Estimated by a model fitted to DFT

Calculations on Nb on the Si sublattice next to Mg on the Si sublattice in α-quartz SiO2 with estimated HSE06 yield a charge-neutral pair binding energy of 4.24 eV.
With ML-estimated HSE06, we obtain for a Si atom occupying a Ga site paired with a Li_i interstitial in zinc-blende GaSb (space group F-43m) a binding energy (positive if they attract) (between neutral defects) of 0 eV.
With ML-HSE06, we obtain for the nearest-neighbour configuration of the As_Si substitutional defect and one Mg atom in place of a host Si atom in 4H-SiC (space group P63mc) a binding energy (positive if they attract) (between neutral defects) of 3 eV.
With estimated HSE06, we obtain for W on Ga's site next to interstitial vanadium (V, which isn't a vacancy) in beta-Ga2O3 (space group C2/m) a pair binding energy for W_{Ga} (q = 0) + vanadium_{i} (q = +1) → (W_{Ga}–vanadium_{i}) (q = +1) (positive means attraction) of 0.55 eV.